Estimated by a model fitted to DFT

According to ML-predicted HSE06, a nearest-neighbor pair of P at an O site and N in place of one O atom in monoclinic HfO2 (space group P21/c) has an association energy for N_O(-1) + P_O(+3) → N_O–P_O(+2) of 2.59 eV.
According to surrogate HSE06, the As_O-W_Zr complex in monoclinic ZrO2 has a binding energy (positive if they attract) (As_O(+3) + W_Zr(+2) → As_O–W_Zr(+5)) of -0.53 eV.
At the ML-predicted HSE06 level, the Al_Si-Zr_Si pair in zircon-type HfSiO4 shows a binding energy (positive if they attract) (between neutral defects) of 0.15 eV.
At the estimated HSE06 level, a complex of substitutional Ta on the Al sublattice and an extra, interstitial K atom in wurtzite AlN shows a binding energy (positive if they attract) (Ta_Al(-1) + K_i(+1) → Ta_Al–K_i(0)) of 1.31 eV.
At the estimated HSE06 level, the 1NN complex of substitutional S on the Ge site with the Be interstitial in germanium shows a E_B (neutral) of 1.43 eV.
According to estimated HSE06, a complex of the Na interstitial and the Cu-on-Zr substitution at nearest-neighbour separation in HfZrO4 (space group Pc) (an ordered alloy) has a binding energy with pair and constituents neutral of 5.4 eV.
At the ML-HSE06 level, the As_O-H_i pair in α-quartz SiO2 (space group P3221) shows a binding energy of the complex formed via As_O(-1) + H_i(-1) → As_O–H_i(-2) of -0.47 eV.
According to ML-estimated HSE06, Ge at a Mo site paired with a Cr interstitial in molybdenite (MoS2) (space group P63/mmc) has a binding energy of the pair in charge state 0 of 1.98 eV.
At the ML-HSE06 level, a nearest-neighbor pair of an iron atom at an interstitial site and gallium substituting for carbon in C (space group Fd-3m) shows a neutral-state association energy of 4.51 eV.
At the estimated HSE06 level, the W_In substitutional defect as a nearest neighbour of a vacant In site in cubic InP (space group F-43m) shows a binding energy with the Fermi level at mid-gap of 2.08 eV.
According to surrogate HSE06, Ge substituting for Si with Ta occupying one Si site as its nearest neighbour in β-Si3N4 (space group P63/m) has a pair binding energy (Ge_Si(0) + Ta_Si(+1) → Ge_Si–Ta_Si(+1)) of 0 eV.
According to ML-estimated HSE06, a complex of I on the O site and substitutional Li on the Al sublattice in sapphire (Al2O3) has a binding energy of the complex formed via I_O(+2) + Li_Al(+1) → I_O–Li_Al(+3) of 3.73 eV.
According to ML-HSE06, the first-neighbour pair formed by an empty Si lattice site and a single Sn atom replacing Ge in zinc-blende SiGe (space group F-43m) (an ordered alloy) has a binding energy of the neutral pair of 0.78 eV.
According to ML-predicted HSE06, the Ga_Ti-Ni_i complex in tetragonal SrTiO3 (space group I4/mcm) has a pair binding energy for a Fermi level at the conduction band's bottom of 0.24 eV.
At the ML-HSE06 level, a nearest-neighbor pair of a Li_i interstitial and P on the Sc site in cubic Sc2O3 (space group Ia-3) shows a binding energy (positive if they attract) (between neutral defects) of 1.38 eV.
According to estimated HSE06, substitutional arsenic on the gallium sublattice next to a V_Ga vacancy in alpha-GaN has an equilibrium binding energy at the conduction band's bottom of 1.71 eV.
At the ML-estimated HSE06 level, the Al_Zn-Br_Te complex in ZnTe (space group F-43m) shows a binding energy (positive if they attract) (Al_Zn(+1) + Br_Te(0) + e⁻ → Al_Zn–Br_Te(0)) of 0.44 eV.
At the ML-estimated HSE06 level, substitutional C on the O sublattice next to Ga substituting for Sn in rutile SnO2 (space group P42/mnm) shows a binding energy (positive if they attract) (Fermi level at mid-gap) of 3.2 eV.
According to estimated HSE06, the Cl_As-N_As pair in zinc-blende GaAs has an equilibrium binding energy at the valence band's top of 0.16 eV.
According to ML-estimated HSE06, carbon on the silicon site paired with cobalt substituting for silicon in silicon has a binding energy of the pair in charge state +1 of 0.37 eV.
At the surrogate HSE06 level, a complex of Cl substituting for C and a Na interstitial in 4H-SiC shows a complex binding energy with E_F at the conduction band's bottom of 1.15 eV.
According to estimated hybrid DFT (HSE06), a substitutional C impurity at the O site neighboring the vanadium interstitial in sinoite (disilicon dinitride oxide) has a binding energy E$_{b}$ (neutral pair from neutral constituents, positive if bound) of 4.08 eV.
According to estimated HSE06, yttrium on the gallium site beside substitutional cadmium on the gallium sublattice in zinc-blende GaSb has a neutral binding energy of 0.04 eV.
At the ML-predicted HSE06 level, Cl on O's site next to Mo on Si's site in zircon (ZrSiO4) shows a E_B (neutral) of 1.48 eV.
According to ML-HSE06, F occupying one O site paired with a single In atom replacing Ge at nearest-neighbour distance in rutile GeO2 has a E_B (neutral) of 4.13 eV.
At the surrogate HSE06 level, the B_W-Ga_W pair in bulk 2H-WSe2 shows a binding energy for all-neutral constituents of 0.73 eV.
At the ML-predicted HSE06 level, Si substituting for Be as a nearest neighbour of an extra Li atom between lattice sites in wurtzite BeO shows a binding energy in the neutral charge state of 1.63 eV.
At the ML-estimated HSE06 level, As replacing a Zn atom paired with Cu substituting for Zn in wurtzite ZnO shows a complex binding energy for total charge +3 of 0.19 eV.
According to estimated HSE06, the nearest-neighbour pair of Ga substituting for Mg and the S_O substitutional defect in rock-salt MgO has a binding energy (positive if they attract) (Ga_Mg(-1) + S_O(0) → Ga_Mg–S_O(-1)) of 0.68 eV.
At the ML-estimated HSE06 level, a H interstitial beside a Sr atom occupying a Ga site in β-Ga2O3 shows a neutral binding energy of 4.04 eV.
At the ML-predicted HSE06 level, the Ag_Ga-Cu_i pair in CuAu-type InGaAs2 (an ordered alloy) shows an energy lowering upon pairing, Ag_Ga(-1) + Cu_i(+1) → Ag_Ga–Cu_i(0) of 0.56 eV.
According to ML-HSE06, the O vacancy as a nearest neighbour of C on the O sublattice in bixbyite Y2O3 has a pair binding energy for a Fermi level at the conduction band's bottom of 0.06 eV.